Learned estimates of DFT results for real and hypothetical materials (not simulated directly).

According to ML-r2SCAN, TiSnSi [Fdd2, No. 43] has a LSPR quality factor −ε′/ε″ (λ = 633 nm) of 0.0.
At the ML-r2SCAN level, BaNi6Sb2 [P21/m, No. 11] shows a LSPR quality factor −ε′/ε″ (λ = 633 nm) of 0.4.
According to ML-r2SCAN, Pt2Au3 [P4/mbm] has a LSPR quality factor −ε′/ε″ (λ = 633 nm) of 0.6.
According to ML-r2SCAN, Mg2Ag5Al2 [P-6m2] has a LSPR quality factor −ε′/ε″ (λ = 633 nm) of 0.6.
At the ML-r2SCAN level, Pt3Ta2 [R-3m, No. 166] shows a LSPR quality factor −ε′/ε″ (λ = 633 nm) of 0.0.
At the ML-r2SCAN level, SrAu3Al [F-43m, No. 216] shows a LSPR quality factor −ε′/ε″ (λ = 633 nm) of 0.7.
At the ML-r2SCAN level, Tm2MgInCu2 [P-62m, No. 189] shows a LSPR quality factor −ε′/ε″ (λ = 633 nm) of 0.4.
At the ML-r2SCAN level, In5Ga4Sn6Ru16Pt24 [Cmmm, No. 65] shows a LSPR quality factor −ε′/ε″ (λ = 633 nm) of 0.1.